Approximate values from a learned model (not calculations)

Rh$_{3}$Ti$_{4}$ (I4/mmm)
functional: ML-r²SCAN
mean imaginary part of the interband dielectric function from 800 to 2500 nm: 44.0

C$_{2}$H$_{7}$N$_{7}$O$_{3}$ (Pnma)
functional: ML-r2SCAN with spin–orbit coupling
spin-splitting parameter α of the valence band: 0.0000 eV Å

PbTl$_{2}$GeBr$_{6}$ (P1)
functional: ML-r2SCAN+rVV10 shifted to the HSE06 gap
n$_{∞}$: 2.28

MoCs$_{2}$O$_{2}$F$_{4}$ (Ama2)
functional: ML-r²SCAN
effective hole mass along the crystallographic c axis: 12.0 m₀

Y$_{2}$Zr$_{3}$ (P4$_{2}$/mnm)
functional: ML-r²SCAN
energy of formation including the spin-orbit interaction: 0.07 eV atom⁻¹

CuY$_{3}$ (Pnma)
functional: ML-r²SCAN
reflectivity (550 nm): 55.9 %

AlFe$_{4}$Ge$_{3}$ (P4/mmm)
functional: ML-r²SCAN
cohesive energy: 4.22 eV atom⁻¹

CdAg$_{6}$F$_{8}$ (R-3)
functional: ML-r²SCAN
highest infrared-active longitudinal optical mode frequency: 379 cm-1

Sc4Mg3Co (P4/mmm)
functional: ML-r²SCAN
elastic stiffness constant C$_{66}$: 31.0 GPa

Ta2Ti3Si (R-3m)
functional: ML-r²SCAN
interband part of Im ε(ω) at a photon energy of 0.75 eV: 55

InZr$_{2}$N (R-3m)
functional: ML-r²SCAN
E-modulus: 190 GPa

AuNi$_{6}$La$_{12}$ (Im-3)
functional: ML-r²SCAN
magnetic moment per atom: 0.009 Bohr magnetons per atom

TaVO5 (Cc)
functional: ML-r²SCAN
magnetic moment per atom: 0.000 Bohr magnetons per atom

SnSc$_{3}$Se$_{2}$ (C2/m)
functional: ML-r2SCAN+rVV10
ρλ product along the least favorable axis: 26.5 ×10⁻¹⁶ Ω m²

HCrTiS4 (P2)
functional: ML-r²SCAN
splitting between the top valence band and the next same-spin band: 0.062 eV

film of hexagonal Na$_{3}$Sb (0001) on monoclinic TaON (100)
functional: ML-r2SCAN+rVV10
d$_{min}$ (film–substrate): 2.23 Å

SmNa$_{3}$As$_{2}$S$_{8}$ (P2$_{1}$)
functional: ML-r2SCAN+rVV10 and r2SCAN
elastic stiffness constant C$_{13}$: 16 GPa

K (110) coating on wurtzite-type BeO (11−20)
functional: ML-r2SCAN+rVV10
remark: this method failed a lab check
work of adhesion W$_{ad}$ (at most 2γ_metal): 0.189 J/m^2

BaLuF5 (C2/c)
functional: ML-r2SCAN with spin–orbit coupling
spin-splitting parameter α of the valence band: 0.0000 eV Å

CaMnW2O8 (I-4m2)
functional: ML-r2SCAN+U shifted to the HSE06 gap
lowest photon energy with direct absorption coefficient α$_{dir}$ ≥ 10 μm⁻¹: 5.57 eV

Ag₃HgCO₄Ge (P2₁3)
functional: ML-r²SCAN
cohesive energy: 3.91 eV atom⁻¹

PtC$_{4}$N$_{2}$H$_{16}$Cl$_{6}$ (Immm)
functional: ML-r2SCAN+rVV10
electron DOS mass m$_{de}$: 4.4 m₀

SrGa2As2O7 (R32)
functional: ML-r²SCAN
m* of holes parallel to the (001) plane: 7.7 m₀

film of tetragonal TaO$_{2}$ (110) on monoclinic ScNbO$_{4}$ (010), coincidence cell 2
functional: ML-r2SCAN+rVV10
d$_{min}$ (film–substrate): 1.99 Å